Compound, Functional, Remark, Predicted Tauc gap energy ET [eV]
amorphous Zr42Si37Ti21 oxide, ML-r2SCAN with HSE06's shift, a learned potential made the glass; this method failed a lab check, 4.5
melt-quenched amorphous silicon boron oxynitride (Si₀.₈₅B₀.₁₅O₁.₂₁₆N₀.₄₇₃), ML-r2SCAN with HSE06's shift, a learned potential made the glass; this method failed a lab check, 5.5
melt-quenched amorphous Te₀.₃₇Ta₀.₃Ti₀.₂₇W₀.₀₆Ox, ML-r2SCAN with HSE06's shift, a learned potential made the glass; this method failed a lab check, 3.9
amorphous As23Te43Se34, ML-r2SCAN with HSE06's shift, a learned potential made the glass; this method failed a lab check, 0.9